Estimates for ideal, clean interfaces

the CuZn(110)–La-terminated X1 oxyorthosilicate-structured La2SiO5(010) interface was studied in surrogate r2SCAN+rVV10 (remark: this method failed a lab check: a work of adhesion's change between two substrates), where its ideal work of separation equals 0.88 J/m2.
cubic TmAu(110) grown on hexagonal ZnO(10-10) was studied in surrogate r2SCAN+rVV10 (remark: this method failed a lab check: work of separation), where its ideal work of separation equals 2.41 J/m2.